Estimates, from a fitted model

Table. ML-estimated Vickers hardness H_V [GPa].
GeTe$_{0.3}$O$_{0.7}$ = 2.77
Mn$_{2}$In = 3.71
Fe$_{7}$B$_{3}$ = 12.2
Pm$\bar{3}$m YPt$_{3}$C = 5.0
La$_{4}$AgAu = 1.58
Fm$\bar{3}$m LaNi$_{12}$ = 3.85
FeCoPdCr = 1.93
Fe$_{2.01}$Mn$_{0.0225}$Sr$_{0.0075}$Mo$_{2.98}$O$_{8}$ = 6.2
AlMo$_{6}$S$_{8}$ = 4.94
PPd$_{8}$ = 2.90
Ni7Ge39 = 4.26
Hf3N2Si = 9.0
Ga0.98Al0.02TlS2 = 1.17
Cr$_{5}$Al$_{3}$ = 4.80
RbDy$_{2}$AgSe$_{4}$ = 1.84
YW$_{2}$ = 7.4
LaCdBi$_{2}$S$_{6}$ = 1.61
ordered HfSn$_{0.5}$Ge$_{0.5}$ = 4.44
MgS$_{2}$F$_{14}$ = 1.03
Yb$_{0.77}$Ca$_{0.23}$Pd$_{2}$Al$_{3}$ = 7.9
Na$_{6}$In$_{2}$Sn$_{3}$As$_{6}$Se$_{21}$ = 0.80
Sr$_{3}$Hg$_{5}$S$_{4}$Br$_{8}$ = 0.60
Ti$_{0.17}$Nb$_{0.83}$C = 29.8
HfSe$_{4}$C$_{5}$ = 2.69
LiGa$_{0.3}$Zn$_{0.7}$ = 2.51
GdZn$_{2}$O$_{2}$ = 4.56
K$_{2}$Sb$_{3}$AgSe$_{6}$ = 0.69
ONi$_{3}$ = 4.44
LaLu$_{2}$ = 0.77
Ca$_{0.8}$Pd$_{0.2}$Si$_{2}$ = 6.4
Ga4SiC4 = 10.1
Ti0.92In0.08 = 3.60